## Ba10TiGaCu3Ge12 (R-3m)
ML-r2SCAN results
product of electrical resistivity ρ and carrier mean free path λ: 70 ×10⁻¹⁶ Ω m²

## Yb3MgP (P21/m)
ML-r2SCAN+rVV10 results
product of electrical resistivity ρ and carrier mean free path λ: 42.7 ×10⁻¹⁶ Ω m²

## Ca2RuAl3 (P63/mmc)
ML-r2SCAN results
product of electrical resistivity ρ and carrier mean free path λ: 18.6 ×10⁻¹⁶ Ω m²

## Y2ScVP4 (P2/m)
ML-r2SCAN results
product of electrical resistivity ρ and carrier mean free path λ: 42.9 ×10⁻¹⁶ Ω m²

## Mg4Sc8ZnIn3Au2 (P31m)
ML-r2SCAN results
product of electrical resistivity ρ and carrier mean free path λ: 32.9 ×10⁻¹⁶ Ω m²

## La2PdGa5 (Cmcm)
ML-r2SCAN results
product of electrical resistivity ρ and carrier mean free path λ: 30.5 ×10⁻¹⁶ Ω m²

## Zn3Mg2Sb2 (Immm)
ML-r2SCAN results
product of electrical resistivity ρ and carrier mean free path λ: 27.1 ×10⁻¹⁶ Ω m²

## Li6F5 (C2/m)
ML-r2SCAN results
product of electrical resistivity ρ and carrier mean free path λ: 41.5 ×10⁻¹⁶ Ω m²

## TaMoS4 (P-6m2)
ML-r2SCAN+rVV10 results
product of electrical resistivity ρ and carrier mean free path λ: 49.0 ×10⁻¹⁶ Ω m²

## CeSiSn2 (P1)
ML-r2SCAN results
product of electrical resistivity ρ and carrier mean free path λ: 50.6 ×10⁻¹⁶ Ω m²

## CaMnCu (P21/c)
ML-r2SCAN results
product of electrical resistivity ρ and carrier mean free path λ: 33.3 ×10⁻¹⁶ Ω m²

## Dy6IrSe5 (C2/m)
ML-r2SCAN results
product of electrical resistivity ρ and carrier mean free path λ: 40.0 ×10⁻¹⁶ Ω m²